Values estimated by a neural network for materials that may not exist

C10H12Ta2O11S2Sc [P-1, #2]; ML-r2SCAN+rVV10 shifted to the HSE06 gap; photon energy at which the direct absorption coefficient reaches 10 μm⁻¹ 3.81 eV
La8SbSe3S4 [R-3m]; ML-r2SCAN+rVV10; elastic modulus c13 60 GPa